Output of a DFT surrogate for possibly hypothetical materials:

Calculations on C₁₀H₉ClO₂ (P1̄, #2) with ML-r²SCAN+rVV10 yield an effective mass of electrons of 6.3 m0.

With ML-r2SCAN meta-GGA, we obtain for tungsten digermanide on top of silicon(001) a specific interfacial energy of 1.13 J/m2.

Calculations on a BiAgSr₂S₄(001) slab (P2/m, #10) (from the bulk band edges) with ML-HSE06 hybrid DFT yield an IP of 5.05 eV.

With ML-HSE06 hybrid DFT, we obtain for GeBO₃ (Cm, #8) a predicted band gap E_g of 5.90 eV.

Calculations on magnesium(0001) in contact with fluorite-structured barium fluoride (110) with ML-r²SCAN+rVV10 with HSE06 band edges yield an n-type barrier height of 2.30 eV.

With ML-r²SCAN+rVV10, we obtain for ruthenium aluminide (110) in contact with Nb-terminated 211 MAX-structured Nb₂AlC(0001) (remark: this method failed a lab check) a W_sep of 5.19 J/m2.

Calculations on a-Ta₁₉.₄Al₁₂.₉O₆₇.₇ with ML-r2SCAN meta-GGA (remark: a learned potential made the glass) yield a static dielectric constant of 13.1.

With ML-r2SCAN meta-GGA, we obtain for Ca3Ti3O8 (Pmmm) a shear modulus of elasticity of 88 GPa.

Calculations on cubic gallium phosphide (110) on monoclinic strontium metaniobate (010) with ML-r²SCAN+rVV10 with HSE06 band edges yield a valence band discontinuity ΔE_v (positive if higher in GaP) of 3.19 eV.

With ML-r²SCAN+rVV10, we obtain for two-layer AlGeSe₃ (remark: this method failed a lab check) a work of separation W_sep of 0.249 J/m2.

With ML-r²SCAN+U, we obtain for a GdVSe₄(101) slab (I4₁/amd, #141) an IP of 5.68 eV.

With ML-r²SCAN+rVV10, we obtain for Cs₂Cr₂TiSe₆ (C2/m, #12) an effective mass of electrons of 2.19 m0.

With ML-r²SCAN+rVV10, we obtain for an AsOClF₂(102) slab (Pnma, #62) an IP of 8.99 eV.

Calculations on RhIn on top of gallium nitride (0001̄) with ML-r²SCAN with HSE06 band edges (remark: this method failed a lab check) yield an n-type barrier height of 2.00 eV.

Calculations on GeCoF₅ (C2/c, #15) with ML-r²SCAN+U and HSE06 yield a high-frequency dielectric constant of 2.53.

Calculations on amorphous Ge67S16Te17 with ML-r²SCAN+rVV10 (remark: a learned potential made the glass) yield a Young's modulus of 48.8 GPa.

With ML-r2SCAN meta-GGA, we obtain for a-AlSeS (atomic ratio Al:Se:S = 38:39:23) (remark: a learned potential made the glass) a static dielectric constant of 8.9.

Calculations on the 1L antimony telluride/lead(111) interface with ML-r²SCAN+rVV10 yield a work per unit area to rigidly separate the interface of 0.45 J/m2.

With ML-r²SCAN with HSE06 band edges, we obtain for N vacancy in BaGeN2 (Cmce) (remark: further charges may be stable) an ε(+/0) − E_v of 2.25 eV.

Calculations on tetragonal thallium indium diselenide (110) contacted by tetragonal NbRu(101) with ML-r²SCAN+rVV10 with HSE06 band edges (remark: this method failed a lab check) yield an n-type barrier height of -0.07 eV.

Calculations on Bi₂CuF₁₁ (P1̄, #2) with ML-r2SCAN meta-GGA yield a bulk elastic modulus of 25.4 GPa.

Calculations on a LaTi₆CrCd₃C₆(010) slab (Pm, #6) with ML-RPBE yield a RPBE-calculated adsorption energy E_ads for OH of -1.44 eV.

Calculations on Sr₃MgGeTe₂ (P4/nmm, #129) with ML-r²SCAN+rVV10 yield a predicted band gap E_g of 0.11 eV.

Calculations on trigonal magnesium iodide (0001) on monoclinic PbTi₃O₇(001) with ML-r²SCAN+rVV10 with HSE06 band edges yield a valence band discontinuity ΔE_v (positive if higher in MgI₂) of 0.13 eV.